Estimated by a model fitted to DFT

| compound | symmetry | system | method | remark | result |
|---|---|---|---|---|---|
| anatase TiO2 | - | As at a site normally held by O and Li occupying one Ti site on neighbouring sites | ML-estimated HSE06 | - | neutral complex dissociation energy 5.12 eV |
| 4H-SiC | P63mc | C atom occupying a Si site next to Na at a Si site | estimated HSE06 | - | binding energy at E_F = mid-gap 0.8 eV |
| diamond cubic Si | - | Ru-on-Si substitution and an interstitial Si atom side by side | estimated HSE06 | - | binding energy for Ru_Si(+1) + Si_i(+1) → Ru_Si–Si_i(+2) 1.66 eV |
| α-quartz SiO2 | - | Ca_Si-S_O complex | estimated HSE06 | shallow levels aren't counted | thermodynamic +2/+1 level above the valence band 1.81 eV |
| polar orthorhombic HfO2 | - | Cr interstitial as a nearest neighbour of Ti on the Hf sublattice | ML-estimated HSE06 | - | binding energy (attraction positive) for Ti_Hf(-1) + Cr_i(-1) → Ti_Hf–Cr_i(-2) 0.56 eV |
| cuprite Cu2O | - | Si_O-Zn_Cu pair | ML-predicted HSE06 | - | complex binding energy, Si_O(0) + Zn_Cu(+1) → Si_O–Zn_Cu(+1) 0.41 eV |
| β-Si3N4 | - | complex of a Ga_Si substitution and interstitial Li | ML-estimated HSE06 | shallow levels aren't counted | transition level above valence band (0/-2) 5.2 eV |
| rutile SnO2 | - | single Zn atom replacing Sn paired with the Li_i defect at nearest-neighbour distance | ML-estimated HSE06 | - | binding energy of the -1 complex 1.45 eV |
| zinc-blende ZnSe | - | N substituting for Se paired with the La-on-Zn substitution at nearest-neighbour distance | ML-predicted HSE06 | - | binding energy (positive if they attract) (Fermi level at the valence band's top) 0.82 eV |
| zinc-blende GaSb | - | Cu_Ga-Mg_Ga complex | estimated HSE06 | shallow levels aren't counted | distance of the -2/-3 level below the conduction band 0.24 eV |
| α-Al2O3 | - | Ge occupying one Al site and an extra Co atom between lattice sites on neighbouring sites | estimated HSE06 | - | defect-pair binding energy for Ge_Al(+1) + Co_i(+2) → Ge_Al–Co_i(+3) -0.97 eV |
| HfZrO4 | Pc | one C atom in place of a host O atom and one Be atom in place of a host Zr atom side by side, an ordered alloy | ML-predicted HSE06 | - | binding energy (positive if they attract) (Be_Zr(-2) + C_O(-2) → Be_Zr–C_O(-4)) -0.62 eV |
| YOF | R-3m | Ba on Y moving with a neighbouring V_Y, q = -4, rhombohedral | ML-r2SCAN | - | hopping barrier for long-range diffusion 2.96 eV |
| wurtzite GaN | P63mc | nearest-neighbor pair of an Y_Ga substitution and an Al_Ga substitution | estimated HSE06 | - | binding energy for Al_Ga(0) + Y_Ga(0) → Al_Ga–Y_Ga(0) 0.03 eV |
| monoclinic ZrO2 | - | Zr vacancy and one Mg atom in place of a host Zr atom on neighbouring sites | ML-HSE06 | - | neutral-state association energy 1.14 eV |
| zinc-blende SiGe | - | interstitial Fe atom as a nearest neighbour of one Se atom in place of a host Si atom, an ordered alloy | ML-predicted HSE06 | shallow levels aren't counted | +2/+1 level below the conduction band minimum 0.67 eV |
| bixbyite In2O3 | Ia-3 | V_In defect as a nearest neighbour of C at a site normally held by O | ML-HSE06 | shallow levels aren't counted | energy of the +3/+2 transition above the valence band top 2.21 eV |
| rock-salt MgO | - | H_i defect immediately neighbouring interstitial H | estimated HSE06 | - | binding energy (positive if they attract) (H_i(-1) + H_i(-1) → H_i–H_i(-2)) -0.18 eV |
| wurtzite AlN | P63mc | V_N-Fe_i pair | surrogate HSE06 | - | binding energy of the complex formed via v_N(+2) + Fe_i(+2) → v_N–Fe_i(+4) -1.21 eV |
| zinc-blende CdTe | F-43m | Ge at a site normally held by Cd as a nearest neighbour of Ga on the Cd sublattice | ML-HSE06 | - | reaction energy gain for Ga_Cd(+1) + Ge_Cd(0) → Ga_Cd–Ge_Cd(+1) 0.17 eV |
| hexagonal La2O3 | - | H interstitial next to a Na interstitial | ML-predicted HSE06 | shallow levels aren't counted | +2/0 level relative to the VBM 3.21 eV |
| SnO | - | W_int^+2, tetragonal | ML-estimated HSE06 | - | kinetic barrier to long-range diffusion 1.45 eV |
| wurtzite ZnO | - | Ge on Zn's site next to Mg on Zn's site | ML-estimated HSE06 | - | binding energy (positive if they attract) (between neutral defects) -0.01 eV |